Estimated by a model fitted to DFT

surrogate r2SCAN+rVV10 predicts that a Ti2O3 (01-12) [R-3c]/VTc (110) [Pm-3m] junction has a work of separation of 3.08 J/m².